La7Hg28MoRu5 (space group Amm2); ML-DFT-r2SCAN; ε′(633 nm) -4
MnFeZnP2 (space group P2/c, #13); ML-r2SCAN+rVV10; Fermi-level spin polarization magnitude 1 %
Ta3Mn4Fe4AsO24 (space group I-4m2, #119); ML-r2SCAN+U and HSE06; ωLO,max 880 cm⁻¹
Ba2Ca4Ni (space group I4/mmm); ML-DFT-r2SCAN; ε2 at 5 eV excluding the intraband (Drude) term 1.8